# Surrogate-model predictions (not calculations)

monoclinic Rb2NdAg7Te3S3(11-1) (space group C2) | ML-DFT (r2SCAN) | γ<sub>surf</sub> 0.32 J/m^2
C15H16O4 (space group P21), (001) surface | ML-r2SCAN+rVV10 | γ<sub>surf</sub> 0.09 J/m^2
NaY2AgS4 (space group P-1), (010) surface | ML-r2SCAN+rVV10 | γ<sub>surf</sub> 0.66 J/m^2
(051) Re<sub>8</sub>OsIr surface (space group Amm2, No. 38) | ML-DFT (r2SCAN) | γ<sub>surf</sub> 3.41 J/m^2